Machine-learning estimates for possibly hypothetical materials (not simulated directly):

Calculations on triclinic Se<sub>2</sub>H<sub>9</sub>N<sub>9</sub>O (space group P-1, #2) with ML-r2SCAN+rVV10 yield a spacing of the two lowest CBs of 0.13 eV.